BiZr$_{3}$N (Cmcm, no. 63), (131) facet by ML-r2SCAN meta-GGA -> work function Φ 3.64 eV
InTaF6 (P2/c) by ML-r2SCAN and r2SCAN+rVV10 -> static relative permittivity 15.2
YPt$_{3}$(110) [Pm-3m] on top of BaAu$_{2}$O$_{4}$(110) [I4$_{1}$/a] by ML-r2SCAN+rVV10 with HSE06 band edges (remark: this method failed a lab check) -> barrier height Φ$_{Bn}$ 1.12 eV
Co$_{2}$Si on a SiGe(110) substrate by ML-r2SCAN meta-GGA -> interface energy 1.07 J m⁻²